Estimated by a model fitted to DFT

## L12 ScRh₃(100) on a monoclinic ZnAs₂(100) substrate
ML-predicted r²SCAN+rVV10 results
remark: this method failed a lab check: work of separation
work of separation: 2.7 J/m^2

## R-3m Sb(01-15) on Pa-3 PdAs2(111)
ML-predicted r²SCAN+rVV10 results
work of separation: 1.2 J/m^2